| Compound | Symmetry | Functional | Daylight through a 10 nm film [%] |
|---|---|---|---|
| HoRhSn4 | Cmcm | ML-r2SCAN meta-GGA | 17 |
| NiCo2Ir | P4/mmm | ML-r2SCAN meta-GGA | 16 |
| Zn2Si | Imm2 | ML-r2SCAN meta-GGA | 11 |
| Ca6Y3Cu2Ag4Pd9 | P6_3/mcm | ML-r2SCAN meta-GGA | 37 |
| Ce4GePI2 | Cmmm | ML-r2SCAN+rVV10 | 49 |
| TaCo3B2 | P63/mmc | ML-r2SCAN meta-GGA | 20 |
| TiRh4Zn2Al | P4/mmm | ML-r2SCAN meta-GGA | 19 |
| Fe10Co3Pb2 | P1 | ML-r2SCAN meta-GGA | 23 |
| ZrTiCu4Zn2 | P4/mmm | ML-r2SCAN meta-GGA | 37 |
| YPdCu | R3m | ML-r2SCAN meta-GGA | 31 |
| SrZn2Ga | P4/nmm | ML-r2SCAN meta-GGA | 24 |
| Cu5GaN2 | I4/mmm | ML-r2SCAN meta-GGA | 41 |
| WCu2 | Pnma | ML-r2SCAN meta-GGA | 18 |
| Ho2Mg3Ni2 | Cmmm | ML-r2SCAN meta-GGA | 26 |
| Y4GaSe2S | P2/m | ML-r2SCAN meta-GGA | 50 |
| ScY3 | Pm-3m | ML-r2SCAN meta-GGA | 35 |
| CeScS2 | C2/c | ML-r2SCAN+rVV10 | 64 |
| Ni5CoS8 | F-43m | ML-r2SCAN meta-GGA | 28 |
| LaAuCu4 | Immm | ML-r2SCAN meta-GGA | 35 |
| LaAgPd6O8 | Pm-3 | ML-r2SCAN meta-GGA | 40 |
| Nd8CO4F3 | R-3m | ML-r2SCAN meta-GGA | 59 |
| Ca2Pd3AuSi4 | Pnma | ML-r2SCAN meta-GGA | 40 |
| La3Zn2In4 | P-6 | ML-r2SCAN meta-GGA | 21 |
| ZnTe2Pt2Au | R-3m | ML-r2SCAN+rVV10 | 30 |